Estimates for ideal, clean interfaces

## cubic TiN (100)/cubic CoO (100) stack
estimated r²SCAN+rVV10 results
remark: this method failed a lab check: work of separation
W$_{sep}$: 3.23 J/m2

## V (110) bonded to N-terminated ε-Fe2N-type Ta$_{2}$N (11$\bar{2}$1)
estimated r²SCAN+rVV10 results
remark: this method has passed no lab check, and failed one on pairs that react
W$_{sep}$: 4.51 J/m2

## rock-salt ThP (100)/tetragonal TiAl (101) stack
estimated r²SCAN+rVV10 results
W$_{sep}$: 2.18 J/m2

## hexagonal VB$_{2}$ (10$\bar{1}$2)/tetragonal Hf$_{2}$Ge (211) stack
estimated r²SCAN+rVV10 results
W$_{sep}$: 4.21 J/m2

## Sn (100) bonded to rock salt-type KBr (110)
estimated r²SCAN+rVV10 results
remark: this method failed a lab check: a work of adhesion's change between two substrates
W$_{sep}$: 0.31 J/m2

## bcc Mo (100)/tetragonal Ti$_{5}$Te$_{4}$ (110) stack
estimated r²SCAN+rVV10 results
W$_{sep}$: 2.38 J/m2

## AuCu3-type TmIn$_{3}$ (111)/rock-salt NaI (100) stack
estimated r²SCAN+rVV10 results
remark: this method failed a lab check: work of separation
W$_{sep}$: 0.38 J/m2

## Pnma LaYO3(110) on P2/c NiWO4(120)
estimated r²SCAN+rVV10 results
W$_{sep}$: 1.67 J/m2

## F-43m BAs(110) on Fm-3m Li3Sb(110)
estimated r²SCAN+rVV10 results
W$_{sep}$: 0.96 J/m2

## cubic TiC (100)/orthorhombic Ti$_{6}$Ge$_{5}$ (110) stack
estimated r²SCAN+rVV10 results
W$_{sep}$: 2.79 J/m2

## orthorhombic Sr$_{2}$Nb$_{2}$O$_{7}$ (010)/cubic CaSe (100) stack
estimated r²SCAN+rVV10 results
W$_{sep}$: 0.51 J/m2

## tetragonal Zr$_{2}$Si (101)/cubic LaPd$_{3}$ (100) stack
estimated r²SCAN+rVV10 results
W$_{sep}$: 3.88 J/m2

## cubic Sc$_{3}$InN (110)/tetragonal InGaSb$_{2}$ (112) [zincblende (110)] stack
estimated r²SCAN+rVV10 results
remark: this method failed a lab check: work of separation
W$_{sep}$: 2.02 J/m2

## NaTl-type LiGa (111)/hexagonal Si$_{3}$N$_{4}$ (0001) stack
estimated r²SCAN+rVV10 results
remark: this method failed a lab check: work of separation
W$_{sep}$: 2.42 J/m2

## tetragonal TiGa$_{3}$ (101)/trigonal SrMg$_{2}$N$_{2}$ (0001) stack
estimated r²SCAN+rVV10 results
remark: this method failed a lab check: work of separation
W$_{sep}$: 1.24 J/m2

## tetragonal NbP (001)/tetragonal MgF$_{2}$ (100) stack
estimated r²SCAN+rVV10 results
remark: this method failed a lab check: work of separation
W$_{sep}$: 0.9 J/m2

## fluorite-type NiSi$_{2}$ (110)/rhombohedral Sb$_{2}$Te$_{3}$ (0001) stack
estimated r²SCAN+rVV10 results
remark: this method failed a lab check: work of separation
W$_{sep}$: 0.45 J/m2

## hexagonal WC (10$\bar{1}$1)/rhombohedral MoB$_{2}$ (10$\bar{1}$4) stack
estimated r²SCAN+rVV10 results
W$_{sep}$: 4.97 J/m2

## bcc Mo (100)/half-Heusler TmNiSb (110) stack
estimated r²SCAN+rVV10 results
remark: this method failed a lab check: work of separation
W$_{sep}$: 3.17 J/m2

## cubic InP (110)/zinc-blende AlSb (100) stack
estimated r²SCAN+rVV10 results
W$_{sep}$: 1.22 J/m2

## Fm-3m ZrB12(100) on Fm-3m Ca(100)
estimated r²SCAN+rVV10 results
W$_{sep}$: 2.57 J/m2

## antifluorite Rh$_{2}$P (111)/tetragonal ZnCN$_{2}$ (110) stack
estimated r²SCAN+rVV10 results
remark: this method failed a lab check: work of separation
W$_{sep}$: 0.88 J/m2

## rhombohedral Pt$_{3}$Te$_{4}$ (0001)/fergusonite NdNbO$_{4}$ (22$\bar{1}$) stack
estimated r²SCAN+rVV10 results
remark: this method failed a lab check: work of separation
W$_{sep}$: 0.52 J/m2

## fcc Al (100)/rock-salt NdN (100) stack
estimated r²SCAN+rVV10 results
remark: this method failed a lab check: work of separation
W$_{sep}$: 1.3 J/m2